Q: What does ML-r²SCAN give for a (010)-oriented Zn<sub>4</sub>MoN<sub>4</sub> surface [P2<sub>1</sub>/c]?
A: The work function is 4.09 eV.

Q: What does ML-r2SCAN+rVV10 give for KCuZrTe<sub>3</sub> [Cmcm]?
A: The estimated band gap is 0.00 eV.

Q: What does ML-r2SCAN with HSE06 band edges give for 3C-SiC(110) covered by ZrNi (remark: this method failed a lab check)?
A: The electron barrier is 0.56 eV.

Q: What does ML-r2SCAN+D3 give for non-crystalline Te<sub>0.63</sub>Sb<sub>0.2</sub>Ge<sub>0.17</sub> (remark: a learned potential made the glass)?
A: The estimated gap without tail states is 0.93 eV.

Q: What does an ML model of a dielectric-dependent hybrid with spin–orbit coupling give for a β-Al<sub>1.25</sub>In<sub>0.25</sub>Ga<sub>0.5</sub>O<sub>3</sub>/β-(Al<sub>x</sub>Ga<sub>1−x</sub>)<sub>2</sub>O<sub>3</sub> (x = 0.125) heterostructure on a (001) β-Ga<sub>2</sub>O<sub>3</sub> substrate (remark: this method failed a lab check)?
A: The hole barrier from the first layer into the second is -0.22 eV.

Task: estimate the ML-r2SCAN+rVV10 result for non-crystalline CH (atomic ratio C:H = 69:31, density 1.777 g/cm³) (remark: a learned potential made the glass).
Answer: formation energy 0.24 eV/atom

Q: What does ML-r2SCAN+rVV10 give for a (10-11)-oriented ordered CaMg<sub>0.5</sub>Cd<sub>0.5</sub>Sn surface [P3m1]?
A: The surface energy is 0.89 J/m2.

Q: What does ML-r²SCAN give for a (001)-oriented LuCu<sub>2</sub>Si<sub>2</sub> surface [I4/mmm]?
A: The surface energy is 1.94 J/m2.

Task: estimate the ML-r²SCAN result for SrYHg [Pnma].
Answer: plasma frequency 1.95 eV

Task: estimate the ML-r2SCAN+rVV10 result for non-crystalline B<sub>0.56</sub>Zr<sub>0.24</sub>Si<sub>0.2</sub>O<sub>1.72</sub> (remark: a learned potential made the glass).
Answer: formation energy -2.89 eV/atom

Task: estimate the ML-r²SCAN result for a V<sub>N</sub><sup>0</sup> center in YZr<sub>2</sub>N<sub>2</sub> [Immm] (N-rich).
Answer: defect formation energy 4.48 eV

Task: estimate the ML-r²SCAN result for calcium magnesium orthosilicate [Imma].
Answer: mean electron mass 0.45 m_e

Q: What does ML-PBEsol+U give for ZnMo<sub>2</sub>O<sub>7</sub> [P1]?
A: The static permittivity is 14.4.

Task: estimate the ML-r2SCAN+rVV10 with HSE06 band edges result for Na<sub>2</sub>S(110)/MnSe(100).
Answer: valence offset (film less substrate) -2.03 eV

Q: What does ML-r2SCAN+rVV10 give for a (010)-oriented LiAuSe<sub>2</sub> surface [C2/m]?
A: The surface energy is 0.41 J/m2.

Task: estimate the ML-r2SCAN with HSE06's shift result for non-crystalline hafnium zirconium lanthanum oxynitride (Hf<sub>0.39</sub>Zr<sub>0.36</sub>La<sub>0.25</sub>O<sub>0.75</sub>N<sub>0.75</sub>) (remark: a learned potential made the glass; this method failed a lab check).
Answer: estimated Tauc gap 3.09 eV